Predictions of a model fitted to DFT for materials that may not exist (not calculations).

[ML-RPBE] MoNi20Zn2Ge6 [F-43m], (111) surface: OH adsorption energy (RPBE) = -0.12 eV
[ML-r²SCAN] RbOH [P21/c], (11-2) surface, from the bulk band edges: VBM depth below vacuum = 4.15 eV
[ML-r2SCAN+rVV10] amorphous Sn47Zr31Al16Ga6 oxide (remark: a learned potential made the glass): energy of formation = -2.56 eV per atom
[ML-HSE] BiCrO4F (001) surface [C2/m], from the bulk band edges: VBM depth below vacuum = 9.02 eV
[ML-r²SCAN] scandium vanadium boride (Sc2VB4) [Immm]: plasma frequency ω_p = 3.29 eV
[ML-r²SCAN] crystalline Pt3Au on top of HfSiO4, with 7 O/nm² at the interface (remark: a learned potential made the glass): W_sep (unrelaxed) = 1.10 J m⁻²
[ML-r²SCAN] PdCuZn6 intermetallic [R-3m]: bulk resistivity at room temperature = 7.3 μΩ-cm
[ML-HSE] Pb36Se64 glass (remark: a learned potential made the glass): estimated E_g excluding tail states = 1.62 eV